S14H14Cl2Zr [C2/c] was studied in ML-r2SCAN + SOC, where its conduction-electron spin splitting equals 0.0 meV. Ag4ZnP10 [R3m] was studied in ML-r2SCAN + SOC, where its conduction-electron spin splitting equals 0.1 meV. CaSr2WN4 [Pbca] was studied in ML-r2SCAN + SOC, where its conduction-electron spin splitting equals 0.0 meV. Ba2MgCrO6 [Fm-3m] was studied in ML-r2SCAN + SOC, where its conduction-electron spin splitting equals 0.0 meV. Within ML-r2SCAN + SOC, FrRb2P12Br3O18 [P31m] is found to have a conduction-electron spin splitting of 0.0 meV. Within ML-r2SCAN + SOC, C8H18F2N6O4Pt [P-1] is found to have a conduction-electron spin splitting of 0.0 meV. Within ML-r2SCAN + SOC, Hg2SeS4 [C2] is found to have a conduction-electron spin splitting of 8.9 meV. Within ML-r2SCAN + SOC, C8H10K4O13 [C2] is found to have a conduction-electron spin splitting of 0.0 meV.